Estimates, from a fitted model

# ML-estimated enthalpy of formation [eV atom⁻¹]
Tl2PoCl4 -0.92
U₅O₉ -3.69
ThRu₅ -0.09
ThSi₃ (Pm-3m, No. 221) -0.47
Li₂U₇O₂₂ -3.16
S0.92Np0.08O2 -1.33
UAlGa4 -0.34
Th₄YSe₂N₅ -2.11
ThCo2 -0.25
Cs₂KPuCl₆ -2.38
ThPt₃ -1.05
Ce6U3Cr3O17 -3.42
La₄U₄IrSe₂₀ -1.47
NpBrO₅ -1.62
AmBr₃O₉ (P2₁/c, No. 14) -0.67
ThSn₂O₆ -2.71